Machine-learning estimates, not calculations

| compound | functional | work of separation [J/m²] |
|---|---|---|
| Pm-3m NbRh3(111) on I4/mmm WSi2(110) | estimated r²SCAN+rVV10 | 5.02 |
| P4/mcc TaTe4(110) on P21/c Pt5Se4(001) | estimated r²SCAN+rVV10 | 0.54 |